Surrogate-model predictions for known or invented materials (not first-principles results):

Q: What does ML-r2SCAN+rVV10 give for a LaSn$_3$(111) [Pm$\bar{3}$m]/CoSi$_2$(110) [Fm$\bar{3}$m] stack (remark: this method failed a lab check)?
A: The work of separation is 1.96 J/m².

Q: What does ML-r2SCAN+rVV10 with HSE06 band edges give for CuZn(110) on Sc2Si2O7(110) (thortveitite structure)?
A: The electron barrier height is 1.94 eV.

Task: estimate the ML model of a learned potential result for amorphous Si18.5Mg18.9Ta2O60.7.
Answer: mass density ρ$_m$ 2.99 g cm⁻³

Task: estimate the ML-G0W0 with spin-orbit coupling result for BeZn$_5$Se$_4$Cl$_4$ (space group P$\bar{4}$2m).
Answer: predicted electronic band gap 4.02 eV

Task: estimate the ML-r²SCAN result for amorphous Ti15.5La12.6Si4.3Sc3.6O64 (remark: a learned potential made the glass).
Answer: ΔE$_f$ -3.32 eV/atom

Task: estimate the ML-r2SCAN+rVV10 with HSE06 band edges result for the shcherbinaite-structured V$_2$O$_5$(001)/Pt(111) interface.
Answer: electron barrier height 0.50 eV

Q: What does ML-r2SCAN+rVV10 with HSE06 band edges give for Au(001) on SnO2(100) (rutile structure)?
A: The electron barrier height is -0.38 eV.

Task: estimate the ML-r²SCAN result for an AlNaGe$_2$P$_4$(100) slab (space group I$\bar{4}$2m).
Answer: surface energy γ 0.54 J/m²

Task: estimate the ML-r2SCAN+rVV10 result for amorphous Al59In23Ga11Ag7 oxide (remark: a learned potential made the glass).
Answer: Young's modulus 128 GPa

Q: What does an ML model of the study of adsorption in HSE06 (starting from r2SCAN's structures) give for a Tb$_2$Ba$_4$SiTe$_2$Se$_6$(110) slab (space group Imm2)?
A: The CO adsorption energy (HSE06) is -0.57 eV.

Task: estimate the ML-r2SCAN+D3 result for a-Ga$_{0.08}$As$_{0.13}$Se$_{0.79}$ (remark: a learned potential made the glass).
Answer: predicted bandgap without tail states 1.43 eV

Task: estimate the ML-HSE result for Cd$_2$Zn$_2$TeSe$_3$ (space group C2).
Answer: optical dielectric constant 6.45